{"formula": "monoclinic Fr4Cs2Sb3Se12", "sg": "C2", "xc": "ML-r2SCAN+rVV10 and r2SCAN", "highest infrared-active longitudinal optical mode frequency [cm^-1]": 271}
{"formula": "orthorhombic SrCaCuH5", "sg": "Ama2", "xc": "ML-r2SCAN+rVV10", "atomic volume [Å³ per atom]": 12}
{"formula": "orthorhombic Sr2ZnSb2", "sg": "Ibam", "xc": "ML-r2SCAN+rVV10", "minimum lattice thermal conductivity [W/m-K]": 0.45}
{"formula": "Au(111) on a NbB(111) substrate", "xc": "ML-r2SCAN+rVV10", "remark": "this method failed a lab check", "contact angle [°]": 0}